* TiNb$_2$Ge (titanium niobium germanide) (space group Cmcm, no. 63): ML-r²SCAN electron-phonon resistivity at 300 K 52 micro-ohm cm
* Y$_2$GaC$_2$ (yttrium gallium carbide) (space group I4/mmm, no. 139): ML-r²SCAN electron-phonon resistivity at 300 K 29.6 micro-ohm cm
* Ga28Cu3Ni9 (space group P3m1): ML-r²SCAN electron-phonon resistivity at 300 K 16.1 micro-ohm cm
* Ti$_2$TaC$_2$ (titanium tantalum carbide) (space group R$\bar{3}$m, no. 166): ML-r²SCAN electron-phonon resistivity at 300 K 24.1 micro-ohm cm
* Sn-Ir compound Sn$_5$Ir (space group P4/mmm, no. 123): ML-PBEsol electron-phonon resistivity at 300 K 25.4 micro-ohm cm
* InHf$_4$N$_3$ (indium hafnium nitride) (space group P6$_3$/mmc, no. 194): ML-r²SCAN electron-phonon resistivity at 300 K 44.5 micro-ohm cm
* Sc-Hf-Au-Zn compound ScHf$_8$Au$_4$Zn (space group I4/mcm, no. 140): ML-r²SCAN electron-phonon resistivity at 300 K 105 micro-ohm cm
* AlFe$_{12}$B$_3$Mo$_2$N (space group R3m, no. 160): ML-r²SCAN electron-phonon resistivity at 300 K 75 micro-ohm cm
* Tb$_6$IrSe$_5$ (terbium iridium selenide) (space group C2/m, no. 12): ML-r²SCAN electron-phonon resistivity at 300 K 131 micro-ohm cm
* Zr-Cu-Sn compound ZrCuSn$_2$ (space group P4/nmm, no. 129): ML-r²SCAN electron-phonon resistivity at 300 K 29.5 micro-ohm cm
* Ac$_2$In$_2$Ga$_5$Ag$_3$Hg$_5$ (space group Cm, no. 8): ML-r²SCAN electron-phonon resistivity at 300 K 45.6 micro-ohm cm
* Mo-Zn compound MoZn (space group Pm$\bar{3}$m, no. 221): ML-r²SCAN electron-phonon resistivity at 300 K 17.0 micro-ohm cm
* CeLu3Cr2N6 (space group P6/mmm): ML-r²SCAN electron-phonon resistivity at 300 K 70 micro-ohm cm
* PMo (space group Pm$\bar{3}$m, no. 221): ML-PBEsol + spin-orbit coupling electron-phonon resistivity at 300 K 20.4 micro-ohm cm
* Ir$_5$Ge$_2$ (iridium germanide) (space group C2/c, no. 15): ML-r²SCAN electron-phonon resistivity at 300 K 100 micro-ohm cm
* Pd$_5$TeAs (space group P4/mmm, no. 123): ML-r²SCAN electron-phonon resistivity at 300 K 36.3 micro-ohm cm